All results below come from a machine-learned surrogate that estimates what the named method would give; none is a calculation or measurement. Some random noise has been added.

Going by estimated hybrid DFT (HSE06), the binding energy (positive if they attract) (between neutral defects) for a defect pair of Au at an interstitial site and Cu on the Ga site (Au_i–Cu_Ga) in GaP should be 1.3 eV.
According to estimated hybrid DFT (HSE06), the E_bind for neutral pair from neutral constituents (positive means attraction) for the complex formed by an interstitial lithium atom and oxygen-site bismuth (Li_i–Bi_O) in alpha-Al2O3 equals 3.5 eV.
According to estimated hybrid DFT (HSE06), the binding energy (positive if they attract) (between neutral defects) for the N<sub>C</sub>–Ru<sub>i</sub> complex in cubic diamond (carbon) equals 4.76 eV.
Next is the (V<sub>Ti</sub> + Pd<sub>Ti</sub>) complex in anatase titanium dioxide, where estimated hybrid DFT (HSE06) puts the association energy (neutral pair from neutral constituents, positive if bound) at 0.39 eV.
The estimated hybrid DFT (HSE06) prediction for the binding energy for neutral defects (positive if bound) of the Pt-Nb pair (Pt$_{i}$–Nb$_{i}$) in rhombohedral perovskite lanthanum aluminum oxide is 1.2 eV.
Entry for the B(Sn)-V(O) complex in rutile SnO₂ (P4₂/mnm): estimated hybrid DFT (HSE06) E_bind for neutral defects (energy cost of separating the pair) = about 3.0 eV.
Estimated hybrid DFT (HSE06) pairing energy (neutral pair from neutral constituents, positive = bound) for a defect pair of a tellurium substitutional on oxygen and a boron interstitial (Te<sub>O</sub>–B<sub>i</sub>) in beta-Ga<sub>2</sub>O<sub>3</sub>: -1.3 eV.
With exchange and correlation described by estimated hybrid DFT (HSE06), the binding energy (positive if they attract) (between neutral defects) for a vacancy–H defect pair (Va(Cu)–Hᵢ) in cuprite Cu₂O is 3.06 eV.
For a single Sr atom replacing Mo and substitutional Y on the Mo site side by side in monolayer MoSe2, we find the estimated hybrid DFT (HSE06) binding energy (drop in energy from two distant neutral defects to one neutral pair) to be 0.2 eV.
For the E_bind (positive if bound) for neutral pair from neutral constituents of the Te–Mn complex (Te_O–Mn_i) in Cu2O (No. 224), estimated hybrid DFT (HSE06) yields about 0.53 eV.
Density functional theory with estimated hybrid DFT (HSE06) puts the complex binding energy (sum of the two neutral formation energies minus that of the neutral pair) for the V_Mo defect and Y on the Mo sublattice side by side in monolayer MoSe2 at about 1.2 eV.
Entry for a pair made of a Se-on-O substitution and a Sn-on-Zr substitution in zircon (ZrSiO4): estimated hybrid DFT (HSE06) complex binding energy (neutral pair from neutral constituents, > 0 is attractive) = 0.6 eV.
The predicted E_b (positive if bound) for neutral defects for Bᵢ–Ruᵢ in α-tin(II) oxide (P4/nmm), using estimated hybrid DFT (HSE06), is about 1.29 eV.
If you need the E$_{bind}$ (positive means attraction) for neutral pair from neutral constituents for interstitial Ni next to interstitial Ti in zinc-blende GaAs (F-43m), estimated hybrid DFT (HSE06) gives 1.1 eV.
Evaluating the binding energy (positive if they attract) (between neutral defects) for As on O's site next to interstitial H in alpha-quartz GeO2 (P3121) with estimated hybrid DFT (HSE06) gives about 2.41 eV.
